At the ML-HSE06 level, S substituting for F in CaF<sub>3</sub>Rb (space group P6<sub>3</sub>/mmc, #194) (remark: further charges may be stable) shows a (+/0) charge transition level above the VBM of 3.19 eV.
According to ML-r2SCAN with HSE06 band edges, Cl substituting for O in Li<sub>4</sub>O<sub>5</sub>W (space group I4, #79) (remark: further charges may be stable) has a (+/0) charge transition level above the VBM of 3.88 eV.
At the ML-r2SCAN with HSE06 band edges level, Co substituting for Li in Li<sub>4</sub>O<sub>5</sub>U (space group I4/m, #87) (remark: further charges may be stable) shows a (+/0) charge transition level above the VBM of 2.80 eV.
According to ML-HSE06, a Li-site vacancy in BGeLiO<sub>4</sub> (space group I-4, #82) (remark: further charges may be stable) has a (+/0) charge transition level above the VBM of 0.41 eV.
According to ML-r2SCAN with HSE06 band edges, Eu substituting for Mg in Mg<sub>5</sub>SSe<sub>4</sub> (space group Immm, #71) (remark: further charges may be stable) has a (+/0) charge transition level above the VBM of 0.89 eV.
At the ML-HSE06 level, H in an interstitial position in CuO<sub>2</sub>Sc (space group P6<sub>3</sub>/mmc, #194) (remark: further charges may be stable) shows a (+/0) charge transition level above the VBM of 1.30 eV.
According to ML-DD-RSH-CAM, Mg substituting for Y in O<sub>10</sub>Si<sub>3</sub>SrY<sub>2</sub> (space group P-1, #2) (remark: further charges may be stable) has a (+/0) charge transition level above the VBM of 1.56 eV.
At the ML-r2SCAN with HSE06 band edges level, Te on Y's site in YAsO3 (space group P21/c) (remark: further charges may be stable) shows a (+/0) charge transition level above the VBM of 2.83 eV.
According to ML-r2SCAN with HSE06 band edges, a Sr-on-Ca antisite in CaINSr (space group R3m, #160) (remark: further charges may be stable) has a (+/0) charge transition level above the VBM of 0.37 eV.
At the ML-r2SCAN with HSE06 band edges level, Ni substituting for In in CaIn<sub>2</sub>S<sub>4</sub> (space group Cccm, #66) (remark: further charges may be stable) shows a (+/0) charge transition level above the VBM of 0.41 eV.
At the ML-r2SCAN+rVV10 with HSE06 band edges level, Si substituting for Ga in FGaO (space group Pmmn, #59) (remark: further charges may be stable) shows a (+/0) charge transition level above the VBM of 4.83 eV.
According to ML-HSE06, a Re-site vacancy in Cl<sub>4</sub>CsO<sub>2</sub>Re (space group P2<sub>1</sub>/c, #14) (remark: further charges may be stable) has a (+/0) charge transition level above the VBM of 1.61 eV.
According to ML-r2SCAN+rVV10 with HSE06 band edges, Sb substituting for Se in Nb<sub>2</sub>Se<sub>9</sub> (space group P-1, #2) (remark: further charges may be stable) has a (+/0) charge transition level above the VBM of 0.21 eV.
According to ML-r2SCAN with HSE06 band edges, Hf substituting for In in orthorhombic Ba<sub>2</sub>In<sub>2</sub>O<sub>5</sub> (remark: further charges may be stable) has a (+/0) charge transition level above the VBM of 2.14 eV.
According to ML-r2SCAN+rVV10 with HSE06 band edges, Se substituting for As in AsBaLi (space group P-6m2, #187) (remark: further charges may be stable) has a (+/0) charge transition level above the VBM of 1.14 eV.
According to ML-r2SCAN+rVV10 with HSE06 band edges, F substituting for S in As<sub>2</sub>Rb<sub>4</sub>S<sub>5</sub> (space group Cc, #9) (remark: further charges may be stable) has a (+/0) charge transition level above the VBM of 1.42 eV.
At the ML-HSE06 level, F substituting for Se in As<sub>4</sub>Se<sub>8</sub>Si (space group F-43m, #216) (remark: further charges may be stable) shows a (+/0) charge transition level above the VBM of 1.04 eV.
At the ML-r2SCAN with HSE06 band edges level, Zr substituting for Nd in FNa<sub>5</sub>Nd<sub>4</sub>O<sub>16</sub>Si<sub>4</sub> (space group I-4, #82) (remark: further charges may be stable; 4f levels left out) shows a (+/0) charge transition level above the VBM of 5.30 eV.
At the ML-r2SCAN with HSE06 band edges level, W substituting for Sb in NaO<sub>6</sub>SbTe (space group P-31c, #163) (remark: further charges may be stable) shows a (+/0) charge transition level above the VBM of 3.29 eV.
According to ML-HSE06, N substituting for O in O<sub>8</sub>Sn<sub>3</sub>Ti (space group Immm, #71) (remark: further charges may be stable) has a (+/0) charge transition level above the VBM of 0.47 eV.
At the ML-HSE06 level, Zr on Y's site in Y3Au3Sb4 (space group I-43d) (remark: further charges may be stable) shows a (+/0) charge transition level above the VBM of 0.94 eV.
According to ML-HSE06, interstitial Ag in AgLuS2 (space group Pna21) (remark: further charges may be stable) has a (+/0) charge transition level above the VBM of 2.66 eV.
At the ML-HSE06 level, H in an interstitial position in HfO<sub>8</sub>Ti<sub>3</sub> (space group P-1, #2) (remark: further charges may be stable) shows a (+/0) charge transition level above the VBM of 3.45 eV.
At the ML-r2SCAN with HSE06 band edges level, Te substituting for As in As<sub>2</sub>Ba<sub>3</sub>O<sub>8</sub> (space group R-3m, #166) (remark: further charges may be stable) shows a (+/0) charge transition level above the VBM of 4.06 eV.